Estimates, from a fitted model

Each compound, then its ML-estimated Debye temperature Θ_D [kelvins]
TiPd2Ge: 232
Ca3Ga2Ti3O12: 619
CMoZn: 448
NbPdRu3VIr: 390
Ta2V3.38Si0.62: 373
FeCl: 215
PrMg2W2: 239
Sr2AlCu: 189